Estimated by a model fitted to DFT

According to estimated r2SCAN+rVV10, tetragonal TaO<sub>2</sub> (101) on orthorhombic Cu<sub>3</sub>Sn (100) has a work of separation (WoS) of 1.88 J/m^2.
According to estimated r2SCAN+rVV10, Fm-3m Co2MnSi(110) on P63/mmc Ta4AlC3(0001) has a work of separation (WoS) of 4.64 J/m^2.
At the estimated r2SCAN+rVV10 level, hexagonal SrPd<sub>5</sub> (11-21) on rhombohedral RhF<sub>3</sub> (01-12) (remark: this method failed a lab check: work of separation) shows a work of separation (WoS) of 2.12 J/m^2.
According to estimated r2SCAN+rVV10, Fm-3m Au(100) on R-3m Ti8C5(01-12) has a work of separation (WoS) of 2.82 J/m^2.
According to estimated r2SCAN+rVV10, orthorhombic CrB (010) on cubic PbSe (100) (remark: this method failed a lab check: work of separation) has a work of separation (WoS) of 2.24 J/m^2.
At the estimated r2SCAN+rVV10 level, Fe2P-type Pd<sub>2</sub>Si (0001) on cubic LaTe (100) shows a work of separation (WoS) of 1.84 J/m^2.
At the estimated r2SCAN+rVV10 level, rhombohedral Al<sub>2</sub>O<sub>3</sub> (0001) on PbFCl-type LaSF (001) shows a work of separation (WoS) of 1.13 J/m^2.
At the estimated r2SCAN+rVV10 level, cubic Laves phase YRh<sub>2</sub> (111) on D8m W<sub>5</sub>Si<sub>3</sub> (101) shows a work of separation (WoS) of 4.29 J/m^2.
According to estimated r2SCAN+rVV10, TiSi<sub>2</sub> (010) (Cmcm) on cubic CoSi<sub>2</sub> (110) has a work of separation (WoS) of 3.36 J/m^2.
At the estimated r2SCAN+rVV10 level, hexagonal Re (0001) on monoclinic As<sub>2</sub>Se<sub>3</sub> (010) (remark: this method failed a lab check: work of separation) shows a work of separation (WoS) of 2.46 J/m^2.
At the estimated r2SCAN+rVV10 level, B2 HoHg (100) on tetragonal SrMoO<sub>4</sub> (112) (remark: this method failed a lab check: work of separation) shows a work of separation (WoS) of 2.31 J/m^2.
At the estimated r2SCAN+rVV10 level, cubic LaSb (100) on face-centered cubic Au (100) shows a work of separation (WoS) of 1.79 J/m^2.
According to estimated r2SCAN+rVV10, Pm-3m Ni3Si(100) on Im-3m W(100) has a work of separation (WoS) of 5.43 J/m^2.
According to estimated r2SCAN+rVV10, orthorhombic RuB<sub>2</sub> (001) on tetragonal CuAl<sub>2</sub> (110) has a work of separation (WoS) of 3.81 J/m^2.
According to estimated r2SCAN+rVV10, hexagonal MnSb (10-10) on CsCl-type VTc (111) has a work of separation (WoS) of 3.16 J/m^2.
According to estimated r2SCAN+rVV10, cubic K<sub>2</sub>Pt (111) on rhombohedral Ba<sub>3</sub>Nb<sub>2</sub>O<sub>8</sub> (0001) has a work of separation (WoS) of 0.68 J/m^2.
At the estimated r2SCAN+rVV10 level, tetragonal CoGa<sub>3</sub> (111) on orthorhombic MoP<sub>2</sub> (111) shows a work of separation (WoS) of 2.1 J/m^2.
According to estimated r2SCAN+rVV10, F-43m ScPdSb(110) on P-4m2 InGaP2(100) [zincblende (110)] has a work of separation (WoS) of 1.37 J/m^2.
At the estimated r2SCAN+rVV10 level, orthorhombic CuTe (001) on orthorhombic AlInN<sub>2</sub> (010) [wurtzite (10-10)] (remark: this method failed a lab check: work of separation) shows a work of separation (WoS) of 0.53 J/m^2.
According to estimated r2SCAN+rVV10, Pm-3m TiRe(110) on Fm-3m ZrO2(111) (remark: this method failed a lab check: work of separation) has a work of separation (WoS) of 2.22 J/m^2.
At the estimated r2SCAN+rVV10 level, L12 NbRh<sub>3</sub> (100) on monoclinic Pt<sub>3</sub>Si (110) shows a work of separation (WoS) of 4.76 J/m^2.
At the estimated r2SCAN+rVV10 level, P42/n Zr3Si(110) on P4/nmm CaHBr(001) (remark: this method failed a lab check: work of separation) shows a work of separation (WoS) of 0.57 J/m^2.
At the estimated r2SCAN+rVV10 level, Mn5Si3-type Ti<sub>5</sub>Si<sub>3</sub> (10-10) on cubic Nb<sub>3</sub>Sn (110) shows a work of separation (WoS) of 5.28 J/m^2.
According to estimated r2SCAN+rVV10, I-4 Cu2ZnSnS4(001) on Fm-3m BaO(100) has a work of separation (WoS) of 1.19 J/m^2.